ML-r²SCAN predicts that monoclinic Cr$_8$Ni$_3$Pt$_9$Rh$_{12}$Au$_4$ in C2/m, no. 12 has a ρ$_{calc}$ of 14 g cm⁻³.
ML-r2SCAN+rVV10 predicts that hexagonal Be$_3$In$_2$O$_4$ in P6/mmm, no. 191 has a ρ$_{calc}$ of 5.1 g cm⁻³.